These calculated values have been blurred a little, so none is exact.

For the valence band step from SrNb$_{2}$O$_{6}$ to Ge for the Ge(110)/SrNb$_{2}$O$_{6}$(010) interface, the approximate r2SCAN+rVV10 with HSE06 band edges value is 4.62 eV.
If you need the migration barrier in all three dimensions for Zr interstitial migration in magnesium monoxide (MgO) (q=+2, unpaired electrons: 2) (remark: In r2SCAN a form with the displaced host atom further from the guest, or the host further rearranged, lies up to 0.6 eV below the lowest compact form; If the spin changes on the way, to 0 unpaired electrons, the barrier in r2SCAN could be as low as 0.55 eV; If the spin changes on the way, to 0 unpaired electrons, the barrier in HSE06 could be as low as 0.45 eV), approximate r2SCAN gives 1.18 eV.
Method: approximate PBE0; property: ε(1+/2-) − E$_{v}$; structure: a vacancy of O next to a vacancy of Si in HfSiO4 (I41/amd) (remark: the host may rearrange around v_O–v_Si(+1); v_O–v_Si can rearrange into a lower defect); value: 2.80 eV.
For a system consisting of Ga on Al's site next to Ge on Al's site in wurtzite AlN (P63mc), the approximate r2SCAN lowest energy found relative to the nearest-neighbour configuration for defects 4.37 Å apart in charge state +1 is 0.09 eV.
The entry for Ni migration by the vacancy mechanism in Pt (Fm-3m, fcc, on Pt's site, paired with a vacancy of Pt) records the approximate r2SCAN diffusion activation energy as about 1.94 eV.
Checked the approximate r2SCAN+rVV10 with HSE06 band edges valence band step from NaMgF$_{3}$ to Cu$_{2}$ZnSnS$_{4}$ for I-4 Cu2ZnSnS4(100) on Pnma NaMgF3(010) and got about 4.53 eV.
Estimated complex binding energy for neutral pair from neutral constituents (positive means attraction) for the (B$_\text{Si}$ + B$_\text{Si}$) complex in zinc-blende SiGe (ordered mixed crystal) (remark: B_Si–B_Si(-2) can rearrange into a lower defect; B_Si(-1) can rearrange into a lower defect) (approximate HSE06): -0.25 eV.
The E$_{c}$ − ε(6+/4+) obtained with approximate HSE06 for the (S$_\text{O}$ + C$_\text{O}$) complex in monoclinic hafnium(IV) oxide (remark: C_O–S_O(+6) may not be converged; C_O–S_O(+4) may not be converged; a level of C_O–S_O may be missing) is about 3.28 eV.
